Estimates from a network trained on simulations (not simulated directly)

We ran ML-r2SCAN with hybrid band edges on the interface between a-SiTe1.22N0.52 and InAlAs2 (remark: a learned potential made the glass; this method failed a lab check) and found that its conduction band lineup (insulator measured from the semiconductor) is 1.2 eV.
When the interface between a-Si0.8Sc0.2O1.9 and 4H-SiC is calculated with ML-r2SCAN with hybrid band edges (remark: a learned potential made the glass; this method failed a lab check), the conduction band lineup (insulator measured from the semiconductor) is 2.7 eV.